Approximate values: calculated results with some random noise added.

We report the approximate DFT-HSE06 migration barrier (in all three dimensions) for Cl hopping between interstitial positions in MgO (Fm-3m, No. 225, rock-salt, +1 charge state) as about 2.32 eV.
Entry for Ba deposited on AlGaSb₂(001) (remark: this method failed a lab check: a barrier's change between two contacts on one III–V crystal; this method failed a lab check: a barrier's change between two nitrides or other such compounds on Si or Ge): approximate r2SCAN with HSE06 band edges hole barrier = 0.51 eV.
According to approximate DFT-HSE06, the migration barrier (within the (0 0 1) plane) for H hopping between interstitial positions in BeO (P6₃mc, No. 186, wurtzite, -1 charge state) equals about 1.1 eV.
The binding energy (positive if they attract) (between neutral defects) for Te on As's site next to a vacancy of As in CuAu-I ordered InGaAs2 (P-4m2, an ordered alloy), according to approximate DFT-HSE06, is 0.2 eV.
Entry for a 5-fold supercell of the copper Σ3(111) grain boundary containing interstitial carbon at position 1: approximate DFT-r2SCAN segregation energy per defect = -0.07 eV.
The approximate r2SCAN+rVV10 with HSE06 band edges prediction for the electron barrier from the lower sheet into the upper of the 2D heterostructure Mo₀.₂₅W₀.₇₅Se₂/PtSTe is 0.21 eV.
At the approximate DFT-r2SCAN level, the migration barrier (within the (0 0 1) plane) for V(O)-mediated S(O) diffusion in La₂O₃ (P-3m1, No. 164, hexagonal, neutral) (remark: At the highest saddle the closed shell isn't the lowest electronic state; In r2SCAN a state with 2 unpaired electrons is lower at the lowest form or the saddle, and no path was calculated in it) is 2.9 eV.
Density functional theory with approximate r2SCAN+rVV10 with HSE06 band edges puts the hole barrier for Cmcm CaAg(010)/P4₂/nmc HfO₂(100) (remark: this method failed a lab check: a barrier's change between two metals on one substrate) at 4.80 eV.
What does approximate DFT-HSE06 give for the binding energy (positive if they attract) (between neutral defects) of the Bi(Ge)–Bi(Ge) center in Ge-I? about 0.21 eV.
Method: approximate DFT-r2SCAN; property: segregation energy (from the interior of Si0.5Ge0.5); structure: Te substituting for Ge or Si at the Si₀.₅Ge₀.₅/Si(110) heterointerface (1.19 x 10^14 cm^-2) (remark: the alloy is an ordered stand-in); value: about 0.1 eV.
The segregation energy (from the interior of In0.5Al0.5As) that approximate DFT-HSE06 assigns to Sb_As at the In₀.₅Al₀.₅As/In₀.₅Ga₀.₅As(001) interface (1.44 x 10^14 cm^-2) is about -0.2 eV.
With the approximate DFT-r2SCAN functional, the conduction band offset (GaP less Si) for the interface of GaP grown on (001) silicon works out to about 0.47 eV.
In this work, the transition level above valence band (-3/-4) for the La(Zr)–W(Hf) center in ordered Hf₀.₅Zr₀.₅O₂ (Pc, No. 7, chemically ordered alloy) (remark: some electrons of La_Zr–W_Hf(-4) may be the host's own) at the approximate DFT-HSE06 level is 5.2 eV.
The predicted partition energy (inside Si0.5Ge0.5 less inside Si) for Li_i at the Si₀.₅Ge₀.₅/Si(111) heterointerface (1.95 x 10^14 cm^-2) (remark: the alloy is an ordered stand-in), using approximate DFT-r2SCAN, is 0.0 eV.
As for the Si(Ga)–V(Ga) center in zinc-blende GaP (F-43m, No. 216) (remark: Si_Ga–v_Ga can rearrange into a lower defect; v_Ga can rearrange into a lower defect), the binding energy (positive if they attract) (between neutral defects) with approximate DFT-HSE06 comes out at about 2.25 eV.
For the In₀.₈₇₅Ga₀.₁₂₅As/In₀.₈₁₂₅Ga₀.₁₈₇₅As₀.₇₅Sb₀.₂₅ heterojunction, coherently strained to (001)-oriented GaSb, the electron barrier from the first layer into the second at the approximate HSE06 + spin-orbit coupling level of theory is about -0.05 eV.
